tetragonal BaAl2S4 (barium thioaluminate) (#125)
functional: ML-r²SCAN and r²SCAN+rVV10
ε_s: 7.5

monoclinic Ca2P2S5 (#14)
functional: ML-r²SCAN and r²SCAN+rVV10
ε_s: 10.1

monoclinic Gd2O2(O2) (#12)
functional: ML-DFT-r2SCAN
ε_s: 13.3

tetragonal Y2Be3W2O12 (#142)
functional: ML-r²SCAN, with HSE06's ε∞
ε_s: 18.2